Estimated by a model fitted to DFT

{"formula": "hexagonal BaNiO3(11-20) on top of cubic RuSi(100)", "xc": "ML-estimated r²SCAN+rVV10", "work of separation [J/m²]": 2.2}
{"formula": "SnSe(010) [Cmcm] on top of tetragonal PbTiO3(210)", "xc": "ML-estimated r²SCAN+rVV10", "work of separation [J/m²]": 0.6}
{"formula": "P42/mnm RuO2(110) on Pnma PdSi(011)", "xc": "ML-estimated r²SCAN+rVV10", "work of separation [J/m²]": 2.3}
{"formula": "Cmcm SrSn(010) on I4/mcm Zr2Ni(101)", "xc": "ML-estimated r²SCAN+rVV10", "work of separation [J/m²]": 1.3}
{"formula": "monoclinic Ni3Sn4(20-1) on top of hexagonal TiSe(10-10)", "xc": "ML-estimated r²SCAN+rVV10", "work of separation [J/m²]": 1.6}
{"formula": "Pm-3m PaIr3(100) on Fd-3m Fe3O4(100)", "xc": "ML-estimated r²SCAN+rVV10", "work of separation [J/m²]": 3.5}
{"formula": "I41/a BaAu2O4(112) on Fd-3m Ag2MoO4(110)", "xc": "ML-estimated r²SCAN+rVV10", "work of separation [J/m²]": 1.8}
{"formula": "B2 ThTe(110) on top of trigonal SrMg2As2(0001)", "xc": "ML-estimated r²SCAN+rVV10", "remark": "this method failed a lab check: work of separation", "work of separation [J/m²]": 1.1}